1. SrMgTlAsI4 (C2/c, No. 15): ML-r2SCAN+rVV10 electron density of states mass 0.97 m_e